Estimates, from a fitted model

Columns: ML-estimated elastic constant C11 [gigapascals]; ML-estimated thermal conductivity [W/(cm K)]; ML-estimated mean atomic volume [Å³]; ML-estimated fusion temperature [K]
Sc1.2Fe2.2Al0.5IrO7.35 | 320 0.054 10.54 1700
VO12 | 29 0.0194 14.89 310
Na0.6Co0.8Cu0.2O2 | 150 0.0394 11.33 1100
CeGa3Zn | 130 0.166 19.72 1200
Ag0.92Au0.08 | 140 3.02 17.02 1200
LiTmO2 | 200 0.052 12.42 2200
KBr0.96Cl0.04 | 36 0.0290 35.8 980
KLiO | 90 0.0304 14.94 1100
Al0.8Ru6.32Mo0.8536Cu0.0264 | 410 0.211 13.88 2100
GeC [P6_3mc] | 440 4.43 11.87 2000
Ba0.06K0.94 | 4.6 0.56 74.9 370
Mn1.64Co1.36Ga | 170 0.087 12.59 1400
MnWIn2 | 170 0.136 18.07 1400
Zr2Zn3Cl14 | 28 0.0103 26.1 640
K2CeCl6 | 26 0.0122 29.8 740
Rb0.95Cs0.05I | 25 0.0156 49.6 890
CaNiBC | 250 0.265 12.63 1600
SmIr | 150 0.282 20.9 1900
Mg0.97Mn0.03O | 300 0.222 9.39 2700
Mo3PdSe2S6 | 90 0.098 18.60 1300
Pt0.08Re0.92 | 605 0.375 14.68 3100
Ho2Te3 | 78 0.0136 32.6 1800
F2 | 6.3 0.0233 15.15 78
CsCd0.99Ba0.01F3 [Pm-3m] | 110 0.0259 17.77 1200
Ti0.33Si0.67 | 320 0.54 14.03 1800
La1.2Sr2.592Ca0.108RuO7.31 | 190 0.0162 14.40 2100
Nb0.51Ti0.49S2 | 160 0.0360 19.17 1500
Mg0.9Mn0.1O2H2 [P-3m1] | 140 0.082 8.18 950
La2In2Au | 90 0.068 27.7 1400
AsCoO4 | 150 0.072 11.75 1100
K3Zn2GaF10 | 110 0.0260 13.84 1100
Ta0.55V0.45 | 250 0.256 16.23 2400